Estimates from a network trained on simulations:

We ran ML-r²SCAN on Sn3InPd4Ba2 (P-4m2, tetragonal) and found that its predicted band gap E_g is 0.00 eV.
We ran ML-r2SCAN+rVV10 on Mg3Sn3BiPb17O36 (P-1) and found that its predicted band gap E_g is 0.06 eV.
We ran ML-r²SCAN on Nb3Cu deposited on a-HfO2 (remark: a learned potential made the glass; this method failed a lab check) and found that its effective work function is 3.79 eV.
We ran ML-r²SCAN on La9Ce4Cu7Te7O18 (P1) and found that its ΔH_f is -2.72 eV per atom.
When a TaIr/SiGe(110) Schottky junction is calculated with ML-r²SCAN, the areal energy density of the interface is 0.70 J m-2.
We ran ML-r²SCAN on crystalline Hf3IrN4 deposited on a-Al2O3, interfacial oxygen 7 nm⁻² (remark: a learned potential made the glass) and found that its unrelaxed interfacial separation energy per unit area is 4.20 J m-2.
We ran ML-r2SCAN+rVV10 on ZnGaTiOx glass (Zn:Ga:Ti = 70:17:13) (remark: a learned potential made the glass) and found that its Young's modulus (Y) is 95 GPa.
When the (101) NbPtSm surface (Pnma, orthorhombic) is calculated with ML-r²SCAN, the vacuum work function is 2.92 eV.
We ran ML-DD-r2SCANH with spin-orbit coupling on GaSiS (R-3m) and found that its predicted band gap E_g is 1.95 eV.
When SrCa3C4O12 (R32, rhombohedral) is calculated with ML-r²SCAN, the shear modulus is 24.8 GPa.
When largely disordered AgPt deposited on a-HfO2, interfacial oxygen 7 nm⁻² is calculated with ML-r²SCAN (remark: a learned potential made the glass), the unrelaxed interfacial separation energy per unit area is 2.62 J m-2.
We ran ML-r2SCAN+rVV10 with HSE06 band edges on Fm-3m BaO(100) on I-4 ZnAl2Te4(100) and found that its valence-band offset (BaO minus ZnAl2Te4) is 0.91 eV.